Estimates, from a fitted model

For each compound: ML-estimated band gap [eV]; ML-estimated room-temperature thermal conductivity [W/(m K)]
Ni₀.₉₆Mg₀.₀₄Cr₂O₄, 2.9 7.6
CuRhSbS₄, 0.8 1.58
Sn₀.₉₉In₀.₀₁₈Y₀.₀₀₂Ga₀.₀₂Te, 0.26 2.09
InAs₀.₈N₀.₂, 0.33 7.6
Zn₀.₃₉Mg₀.₆₁Ga₂O₄, 4.9 8.2
Sc1.6Cr0.4O3, 3.6 5.3
Bi₁.₉In₀.₁Te₃, 0.24 1.08
CsYZnS3, 3.3 1.31
In₁.₉₂Y₀.₀₈O₃, 3.6 6.9
Li2NiSi3S8 (space group Fd-3m), 2.2 1.74
Cu0.78In0.14Ga0.86Se2, 1.5 3.16
Cd₀.₅₈Ba₀.₄₂O, 2.7 2.53
BaLiBS₂.₇O₀.₃, 3.5 1.24
Mn2TiS4, 1.1 1.55
SbSeCl, 2.0 1.10
In0.92Al0.08N, 1.2 30.4
Sn0.2Si0.8, 0.79 28.9
potassium gallium disulfide, 3.7 2.77
Gd₂C₃O₆, 4.5 2.98
Ba₃NiON₂, 0.9 1.27
ordered Ba₀.₇₅Ca₀.₂₅O, 4.3 1.58
Tl₂TeS₆, 1.8 0.61
SrLiLaSe₃, 2.8 1.54
NaZn₄(BO₃)₃ (space group P2/c, No. 13), 2.4 3.45